Estimates, from a fitted model

The standard ML-estimated elastic constant c11 of Rb₃Gd₂Cl₉ is 36 GPa.